# Approximate values from a learned model for known or invented materials

## Tl4ZnI6 (space group No. 128)
ML-r²SCAN and r²SCAN+rVV10 results
electronic permittivity: 5.9

## BaLa2FeSe5 (space group I4/mcm)
ML-r²SCAN+U and PBEsol+U results
electronic permittivity: 10

## CaHo2O4 (space group No. 71)
ML-DFT (r2SCAN) results
electronic permittivity by r2SCAN: 3.8

## BaZnAsF (space group No. 129)
ML-hybrid DFT (HSE06) results
electronic permittivity: 6.7

## FeZrO3 (space group No. 2)
ML-r²SCAN+U and HSE06 results
electronic permittivity: 4.6

## Ba12Ni11O33 (space group No. 155)
ML-hybrid DFT (HSE06) results
electronic permittivity: 5.0

## MgZn4CdTeS5 (space group No. 10)
ML-r²SCAN and r²SCAN+rVV10 results
electronic permittivity: 5.5

## ScVWO7 (space group No. 12)
ML-HSE06, on the structure from r²SCAN+rVV10 results
electronic permittivity in HSE06: 3.9